Estimated by a model fitted to DFT

{"compound": "zinc-blende GaAs", "space_group": "F-43m", "system": "nearest-neighbor pair of a W atom occupying a Ga site and a Sc_Ga substitution", "method": "ML-estimated HSE06", "energy gain upon Sc_Ga(0) + W_Ga(+1) → Sc_Ga–W_Ga(+1) [eV]": 0.1}
{"compound": "bulk hexagonal BN", "system": "complex of Cu at an interstitial site and one Li atom in place of a host B atom at nearest-neighbour separation", "method": "ML-estimated HSE06", "remark": "shallow levels aren't counted", "transition level below conduction band (+1/0) [eV]": 3.9}